Learned estimates of DFT results for known or invented materials:

TeZr2NiCu2Sn3 (space group No. 156) by ML-DFT-r2SCAN -> cohesive energy with spin-orbit coupling 4.28 eV/atom
Ti4SnGe2Te9 (space group P-31m) by ML-r2SCAN+rVV10 -> cohesive energy with spin-orbit coupling 3.75 eV/atom
Sr4MgAl8 (space group Pmm2) by ML-DFT-r2SCAN -> cohesive energy with spin-orbit coupling 3.14 eV/atom
Ba2NbGaO6 (space group P21/c) by ML-DFT-r2SCAN -> cohesive energy with spin-orbit coupling 5.95 eV/atom
BaIrZrO3 (space group Pmn21) by ML-r2SCAN+rVV10 -> cohesive energy with spin-orbit coupling 6.52 eV/atom
SrCa2Sn (space group Cmcm) by ML-DFT-r2SCAN -> cohesive energy with spin-orbit coupling 2.76 eV/atom
Ag7P9O25 (space group No. 160) by ML-DFT-r2SCAN -> cohesive energy with spin-orbit coupling 4.76 eV/atom
Zr7Ti7SiGeO32 (space group No. 4) by ML-DFT-r2SCAN -> cohesive energy with spin-orbit coupling 6.94 eV/atom
Ba2Bi2O5 (space group No. 11) by ML-DFT-r2SCAN -> cohesive energy with spin-orbit coupling 4.41 eV/atom
In2HfGeTe6 (space group No. 143) by ML-r2SCAN+rVV10 -> cohesive energy with spin-orbit coupling 3.36 eV/atom
Se3Pt8Mg (space group No. 160) by ML-DFT-r2SCAN -> cohesive energy with spin-orbit coupling 4.51 eV/atom
Zr2CuSi (space group No. 137) by ML-DFT-r2SCAN -> cohesive energy with spin-orbit coupling 5.53 eV/atom
YAg2Pd (space group No. 63) by ML-DFT-r2SCAN -> cohesive energy with spin-orbit coupling 4.01 eV/atom
SrCaSnIr2 (space group No. 21) by ML-DFT-r2SCAN -> cohesive energy with spin-orbit coupling 4.49 eV/atom
SrYPt (space group No. 164) by ML-DFT-r2SCAN -> cohesive energy with spin-orbit coupling 4.48 eV/atom
Li10CaSn3Rh2 (space group No. 225) by ML-DFT-r2SCAN -> cohesive energy with spin-orbit coupling 2.70 eV/atom
WGeCr (space group No. 166) by ML-DFT-r2SCAN -> cohesive energy with spin-orbit coupling 4.81 eV/atom
Ca2Sc4Te2N3 (space group No. 164) by ML-r2SCAN+rVV10 -> cohesive energy with spin-orbit coupling 5.29 eV/atom
Zr6Ti6Mn2ReAu (space group No. 187) by ML-DFT-r2SCAN -> cohesive energy with spin-orbit coupling 5.09 eV/atom
Si2C2H3Cl5 (space group No. 2) by ML-r2SCAN+rVV10 -> cohesive energy with spin-orbit coupling 4.06 eV/atom
Ca2TiCr4Ag3PdAu5 (space group No. 146) by ML-DFT-r2SCAN -> cohesive energy with spin-orbit coupling 3.63 eV/atom
CaPd4As2 (space group No. 136) by ML-DFT-r2SCAN -> cohesive energy with spin-orbit coupling 4.16 eV/atom
Mn2Ir3Pd17Rh3 (space group No. 160) by ML-DFT-r2SCAN -> cohesive energy with spin-orbit coupling 4.52 eV/atom
Ag2SnSe3 (space group No. 36) by ML-r2SCAN+rVV10 -> cohesive energy with spin-orbit coupling 3.16 eV/atom
Pr4HgSe3 (space group No. 139) by ML-r2SCAN+rVV10 -> cohesive energy with spin-orbit coupling 5.02 eV/atom
K4YbI6 (space group C2/m) by ML-r2SCAN+rVV10 -> cohesive energy with spin-orbit coupling 2.82 eV/atom
MoAs2O8 (space group No. 12) by ML-r2SCAN+rVV10 -> cohesive energy with spin-orbit coupling 4.63 eV/atom
EuSc2Se4 (space group No. 71) by ML-r2SCAN+rVV10 -> cohesive energy with spin-orbit coupling 5.09 eV/atom
KCa2AcF8 (space group No. 119) by ML-DFT-r2SCAN -> cohesive energy with spin-orbit coupling 5.38 eV/atom
Au3InGa2 (space group No. 11) by ML-DFT-r2SCAN -> cohesive energy with spin-orbit coupling 3.30 eV/atom
Ti12Zn2In3Si7C10 (space group No. 55) by ML-DFT-r2SCAN -> cohesive energy with spin-orbit coupling 5.82 eV/atom
RbHPo (space group No. 38) by ML-r2SCAN+rVV10 -> cohesive energy with spin-orbit coupling 2.14 eV/atom